Approximate values from a learned model for real and hypothetical materials

Crystal  Symmetry  Functional  Ideal solar cell efficiency for a 0.5 μm thick absorber with direct absorption only [%]
Na5Co2O5  C2/c  ML-r2SCAN+U shifted to the HSE06 gap  3
C₁₄H₁₅ClN₂O  P1̄, #2  ML-r2SCAN+rVV10 shifted to the HSE06 gap  1
NaPuSr2Cl8  P-1  ML-r2SCAN+rVV10 shifted to the HSE06 gap  0
Rb₂ZnGeO₄  Pc, #7  ML-r2SCAN shifted to the HSE06 gap  0
SrAgF₆  C2/m, #12  ML-r2SCAN shifted to the HSE06 gap  19
Mg17GaSbSe14S3  Cm  ML-r2SCAN+rVV10 shifted to the HSE06 gap  6
Li₃La₂SmSnAt₈  Cm, #8  ML-r2SCAN shifted to the HSE06 gap + spin-orbit coupling  21
NiMnF₄  P2/m, #10  ML-r2SCAN+U+rVV10 shifted to the HSE06 gap  0